A fitted model's guesses for materials that may not exist (not first-principles results).

With ML-r2SCAN with hybrid band edges, we obtain for the 1L MoS$_{2}$–a-Nb$_{0.8}$Hf$_{0.2}$O$_{2.06}$N$_{0.23}$ interface (remark: a learned potential made the glass; this method failed a lab check) a conduction band offset (CBO, Nb$_{0.8}$Hf$_{0.2}$O$_{2.06}$N$_{0.23}$ relative to MoS$_{2}$) of 0.4 eV.
With ML-r2SCAN, we obtain for Tb5SiBSb2 (R-3m) a plasma energy of 1.7 eV.